Learned estimates of DFT results (not first-principles results)

We ran ML-r2SCAN+rVV10 on the TaIrTe4 bilayer (remark: this method failed a lab check) and found that its ideal work of separation is 0.353 J m⁻².
When rhombohedral Bi2Te2Se(0001) covered by tetragonal Bi2OS2(001), lattice match 2 is calculated with ML-r2SCAN+rVV10 with HSE06 band edges, the valence band offset of Bi2OS2 with respect to Bi2Te2Se is -0.11 eV.
When a dilute Ag solute in Ir (iridium) (space group Pm-3n) is calculated with ML-r²SCAN, the heat of solution with respect to the pure elemental solute is 1.63 eV.
When In vacancy in Ba8In8O19 (space group Cm) (in the growth that favours it most) is calculated with ML-r2SCAN with HSE06 band edges (remark: further charges may be stable), the ΔHf (EF = E_VBM + Eg/2) is 4.10 eV.
When AlGeP3 (space group Pnma) is calculated with ML-HSE06, the electronic dielectric constant is 12.3.
We ran an ML model of a learned potential on amorphous Ga–Ge–Te–Se–S (29 at.% Ga, 12 at.% Ge, 23 at.% Te, 21 at.% Se and 15 at.% S) and found that its dens. is 4.57 g/cc.
We ran ML-r²SCAN on Mg3Sc2N4 (space group C2/m) (at 300 K) and found that its lattice contribution to thermal conductivity in the isotopically pure limit is 12.2 W m-1 K-1.
When ScMg2Pt (space group Cmcm) is calculated with ML-r²SCAN, the bulk modulus B0 is 78 GPa.